orthorhombic AgCrHfS₄ [Pna2₁, orthorhombic] by ML-DFT-HSE06 -> predicted band gap 1.83 eV
monoclinic Cs₅Rb₆Cr₃BiH₁₉ [Cm, monoclinic] by ML-DFT-HSE06 -> predicted band gap 1.22 eV